Surrogate-model predictions for materials that may not exist (not simulated directly):

| formula | space group | theory | optical absorption per unit volume of a small spherical particle in water between 400 and 700 nm [μm²/μm³] |
|---|---|---|---|
| TiSeCu2 | Cmcm, No. 63 | ML-DFT-r2SCAN | 15.2 |
| Au2LaSrBa | C2/m, No. 12 | ML-DFT-r2SCAN | 47.8 |
| Al2Ga4La3 | C2/m, No. 12 | ML-DFT-r2SCAN | 14.0 |
| Bi2CuMn2Sb5Te5 | I-4m2, No. 119 | ML-r2SCAN+rVV10 | 12.0 |
| MoV5 | P-3m1, No. 164 | ML-DFT-r2SCAN | 10.7 |
| Y12In3Ga18Ir7 | R3m | ML-DFT-r2SCAN | 13.4 |
| ZnAg2La5 | I4/mcm, No. 140 | ML-DFT-r2SCAN | 25.6 |
| Mn3Pd4Y2Ge | P-4m2, No. 115 | ML-DFT-r2SCAN | 20.7 |
| In4La3B2 | P-62m, No. 189 | ML-DFT-r2SCAN | 14.5 |
| Y17In4Ir3Se20 | C2/m | ML-r2SCAN+rVV10 | 7.75 |
| Te12IrIn3 | P4/mmm, No. 123 | ML-DFT-r2SCAN | 14.7 |
| HfMnNi4 | F-43m | ML-DFT-r2SCAN | 16.2 |